{"compound": "Li2HfS3", "space_group": "C2/m", "method": "ML-r2SCAN", "valence-band hole effective mass [mₑ]": 0.90}
{"compound": "Zr3PdZn8", "space_group": "R3m", "method": "ML-r2SCAN", "ħω_p [eV]": 2.35}
{"compound": "LaBiAs2O8", "space_group": "P-1, #2", "system": "point defect Bi_i", "method": "ML-r²SCAN with HSE06 band edges", "remark": "further charges may be stable", "trap level Et − Ev (+/0) [eV]": 3.38}
{"compound": "melt-quenched amorphous Zr–Cu (55 at.% Zr and 45 at.% Cu)", "method": "ML-r2SCAN", "remark": "a learned potential made the glass", "per-atom formation energy [eV/atom]": -0.03}
{"compound": "glassy Si-La-B-Lu-O-N (cation ratio Si:La:B:Lu = 67:21:9:3, N/(N+O) = 0.41)", "method": "ML-r²SCAN with HSE06's shift", "remark": "a learned potential made the glass; this method failed a lab check", "predicted Tauc gap [eV]": 4.80}
{"compound": "YGa7Ge3N12", "space_group": "P-4, #81", "method": "ML-HSE06", "predicted electronic band gap [eV]": 3.06}
{"compound": "amorphous Bi64Te36 oxide", "method": "ML-r2SCAN", "remark": "a learned potential made the glass", "total dielectric constant (electronic + ionic)": 26.7}
{"compound": "C", "space_group": "P63/mmc", "system": "dilute Ba solute", "method": "ML-r²SCAN+rVV10", "solution energy relative to the elemental solute [eV]": 7.61}
{"compound": "Sc2C (01-11) [P-3m1] on top of Nb2O5 (100) [C2/c]", "method": "ML-r²SCAN+rVV10", "remark": "this method failed a lab check", "work of separation per unit area [J m⁻²]": 3.51}
{"compound": "BaEu2CoO5", "space_group": "Immm, #71", "method": "ML-HSE06", "predicted electronic band gap [eV]": 0.92}
{"compound": "ScMgAg4", "space_group": "C2/m, #12", "method": "ML-r2SCAN", "G-modulus [GPa]": 30.0}
{"compound": "CaRu2O5", "space_group": "P21/c", "method": "ML-r2SCAN", "ρ(300 K) [μΩ·cm]": 87}
{"compound": "La8CoRh5", "space_group": "I-4", "system": "(110) surface", "method": "ML-r2SCAN", "E_vac − EF [eV]": 2.65}
{"compound": "glassy Zr-Sc-La-O-N (cation ratio Zr:Sc:La = 61:21:18, N/(N+O) = 0.11)", "method": "ML-r²SCAN with HSE06's shift", "remark": "a learned potential made the glass; this method failed a lab check", "predicted Tauc gap [eV]": 3.95}
{"compound": "MgSe2", "space_group": "Pa-3, #205", "method": "ML-r2SCAN", "lattice contribution to the thermal conductivity at room temperature (directional average, single isotope per element, r2SCAN + BTE) [W/m-K]": 7.4}
{"compound": "In2GaBi3Cl18", "space_group": "Pm, #6", "method": "ML-HSE06", "predicted electronic band gap [eV]": 4.14}
{"compound": "GeAsSe (001) [Pnna] on top of Hf (10-10) [P6_3/mmc]", "method": "ML-r²SCAN+rVV10", "remark": "this method failed a lab check", "work of separation per unit area [J m⁻²]": 3.11}
{"compound": "glassy ZnGaAlInOx (Zn:Ga:Al:In = 66:18:12:4)", "method": "ML-r²SCAN+rVV10", "remark": "a learned potential made the glass", "per-atom formation energy [eV/atom]": -1.87}
{"compound": "Cs2PbCl6 (100) [Fm-3m]/Pb2ZrTiO6 (100) [I4mm] [perovskite (110)], fit 2", "method": "ML-r²SCAN+rVV10 with HSE06 band edges", "band offset VBM(Cs2PbCl6) − VBM(Pb2ZrTiO6) [eV]": -1.46}
{"compound": "Li4As2O7 (lithium pyroarsenate)", "space_group": "P-1, #2", "system": "point defect Se_As", "method": "ML-HSE06", "remark": "further charges may be stable", "trap level Et − Ev (+/0) [eV]": 3.64}
{"compound": "TaAl3/F-terminated diamond (110) interface", "method": "ML-r²SCAN with HSE06 band edges", "remark": "this method failed a lab check", "n-type Schottky barrier height [eV]": 1.13}
{"compound": "ThSe (100) [Fm-3m] on top of LiZnP (110) [F-43m]", "method": "ML-r²SCAN+rVV10", "remark": "this method failed a lab check", "work of separation per unit area [J m⁻²]": 1.05}
{"compound": "glassy As–Te (23 at.% As and 77 at.% Te)", "method": "ML-r²SCAN with HSE06's shift", "remark": "a learned potential made the glass; this method failed a lab check", "predicted Tauc gap [eV]": 0.61}
{"compound": "LiMg2TaN3F", "space_group": "Amm2, #38", "method": "ML-HSE06", "high-frequency dielectric constant": 5.76}